Output of a DFT surrogate for possibly hypothetical materials (not calculations):

crystal	space group	system	method	remark	result
largely disordered La electrode on a-Al2O3	-	-	ML-r2SCAN meta-GGA	a learned potential made the glass	unrelaxed work of separation 3.67 J/m²
Lu (0001) (P63/mmc)/InN (10-10) (P63mc) interface	-	-	ML-r2SCAN+rVV10 with HSE06 band edges	this method failed a lab check	electron barrier -0.83 eV
amorphous B2O3-SiO2 (molar ratio 49.3:50.7)	-	-	ML-r2SCAN with HSE06's shift	a learned potential made the glass; this method failed a lab check	estimated Tauc gap 8.12 eV
tantala	Pmmn, no. 59	(1 0 0)-oriented surface	ML-r2SCAN meta-GGA	-	surface energy 0.87 J/m2
Fm-3m HfC(100) on I-42m Cu2CdGeSe4(001)	-	-	ML-r2SCAN+rVV10 with HSE06 band edges	this method failed a lab check	electron barrier 0.18 eV
amorphous Se27Te73	-	-	ML-r2SCAN+rVV10	a learned potential made the glass	formation energy 0.11 eV/atom
Pd17Mo18Ga4Y	P-62m, no. 189	-	ML-r2SCAN meta-GGA	-	bulk modulus 213 GPa
amorphous Si97B3 oxide	-	-	ML-r2SCAN with HSE06's shift	a learned potential made the glass; this method failed a lab check	estimated Tauc gap 8.11 eV
CoW6Nb2	P-3m1, no. 164	-	ML-r2SCAN meta-GGA	-	shear modulus 110 GPa
TlScLaP2Se8	R-3, no. 148	-	ML-r2SCAN+rVV10	-	mean electron mass 2.67 m_e
Rh3Cu8Ga4La3	Cmce, no. 64	(0 0 1)-oriented surface	ML-r2SCAN meta-GGA	-	surface energy 1.38 J/m2
Co2Fe3B2	Cmmm, no. 65	(0 1 0)-oriented surface	ML-r2SCAN meta-GGA	-	work function 4.48 eV
Cd (0001)/quartz-structured SiO2 (0001) interface	-	-	ML-r2SCAN+rVV10 with HSE06 band edges	-	electron barrier 1.91 eV
amorphous As46Se54	-	-	ML-r2SCAN+D3	a learned potential made the glass	formation energy -0.01 eV/atom
Ag3TeSe	R32, no. 155	-	ML-r2SCAN meta-GGA	-	estimated band gap 0.00 eV
strontium molybdate	I41/a, no. 88	molybdenum vacancy	ML-HSE06 hybrid DFT	further charges may be stable	transition level above valence band (+1/0) 2.63 eV
Cu3CsO2	R-3m, no. 166	(10-17)-oriented surface	ML-r2SCAN+U	-	surface energy 0.38 J/m2
Mg3GeNbP5	P4/mmm	-	ML-HSE06 hybrid DFT	-	estimated band gap 0.00 eV
β-Al0.75In0.25GaO3/β-Al0.75In0.5Ga0.75O3, (010) orientation, at the in-plane lattice constant of β-Al1.5Ga0.5O3	-	-	an ML model of a dielectric-dependent hybrid + SOC	this method failed a lab check	electron barrier from the first layer into the second -0.65 eV
PtCoO2 (0001) (R-3m)/In2Ge2O7 (110) (C2/m) junction	-	-	ML-r2SCAN+rVV10	this method failed a lab check	work of separation 2.95 J/m²
Ni2Zr5CaTe5As3	P3m1, no. 156	-	ML-r2SCAN meta-GGA	-	mean linear thermal expansion at 300 K 11.8 ppm/K
1T-TaS2–1L-GaSe interface	-	-	ML-r2SCAN+rVV10	-	unrelaxed work of separation 0.27 J/m²
Hf4Sc3Ti4MnRu12	P3m1	-	ML-r2SCAN, quasi-harmonic to first order	-	mean linear thermal expansion at 300 K by r2SCAN 7.0 10⁻⁶/K
cesium hexafluoroantimonate	R-3, no. 148	-	ML-HSE06 hybrid DFT	-	estimated band gap 7.84 eV
Ga8Cu3La3	Immm, no. 71	-	ML-r2SCAN meta-GGA	-	estimated band gap 0.00 eV
Pt (001)/ZrN (001) interface	-	-	ML-r2SCAN+rVV10	this method failed a lab check	work of separation 4.08 J/m²
IrSrBa2	Immm, no. 71	(1 3 0)-oriented surface	ML-r2SCAN meta-GGA	-	work function 2.31 eV
PdFe6Mg2Ca5Sr5	P3m1, no. 156	-	ML-r2SCAN meta-GGA	-	plasma frequency 1.86 eV
Al0.125Ga0.875As/In0.375Ga0.625P on GaP(001)	-	-	ML-HSE06 + SOC	this method failed a lab check	electron barrier from the first layer into the second -0.03 eV
Li2HgS2	I4/mmm	-	ML-HSE06 hybrid DFT	-	estimated band gap 2.74 eV
In2TeS5	P1, no. 1	-	ML-r2SCAN+rVV10	-	estimated band gap 1.90 eV
amorphous SnO2-GeO2-BaO-Al2O3 (molar ratio 63.2:21.8:11.4:3.6)	-	-	ML-r2SCAN+rVV10	a learned potential made the glass	Young's modulus 97 GPa